ML-r2SCAN+U gives SnNiSbO6 in C2/c a predicted band gap of 0.38 eV.